{"compound": "La7Ni6P3Pd5", "space_group": "P63mc", "method": "ML-GGA-PBEsol", "shear modulus [GPa]": 33.1}
{"compound": "Cu2Au5Ga", "space_group": "I4/mmm", "method": "ML-r²SCAN", "estimated Eg [eV]": 0.00}
{"compound": "titanium trialuminide (101) (I4/mmm)/gallium arsenide (110) (F-43m)", "method": "ML-r2SCAN+rVV10", "remark": "this method failed a lab check", "ideal work of separation [J m-2]": 1.99}
{"compound": "SrMg2Sb2(10-11) (P-3m1)/beryllium telluride (110) (F-43m) interface", "method": "ML-r2SCAN+rVV10 with HSE06 band edges", "hole barrier from SrMg2Sb2 into BeTe [eV]": 1.18}
{"compound": "Li3YAs2(10-12) slab", "space_group": "P-3m1", "system": "from the bulk band edges", "method": "ML-r²SCAN", "E_vac − E_VBM [eV]": 3.83}
{"compound": "Bi2GeTe4(0001) (R-3m)/barium disilicate (100) (Pnma) interface", "method": "ML-r2SCAN+rVV10 with HSE06 band edges", "hole barrier from Bi2GeTe4 into BaSi2O5 [eV]": 1.32}
{"compound": "amorphous silicon hafnium oxynitride (Hf/(Si+Hf) = 0.24, N/(N+O) = 0.16)", "method": "ML-r2SCAN+rVV10", "remark": "a learned potential made the glass", "mass density (ρ) [g/cm³]": 3.97}
{"compound": "AlIr(10-1) slab", "space_group": "P2/m", "method": "ML-r²SCAN", "work function [eV]": 4.73}
{"compound": "sodium lutetium sulfide (0001) (R-3m)/titanium dioxide (112) (I41/amd) interface", "method": "ML-r2SCAN+rVV10 with HSE06 band edges", "hole barrier from NaLuS2 into TiO2 [eV]": 3.18}
{"compound": "TeIrO3", "space_group": "Cmcm", "system": "neutral Ir vacancy (VIr), Ir-rich", "method": "ML-r²SCAN", "formation energy E_f [eV]": 0.00}
{"compound": "Ca3Hf3Zn10Ga6P3", "space_group": "I41md", "method": "ML-r2SCAN+rVV10", "K0 [GPa]": 92}
{"compound": "K2LaSn2BiSe3S3", "space_group": "P3m1", "method": "ML-HSE", "estimated Eg [eV]": 1.33}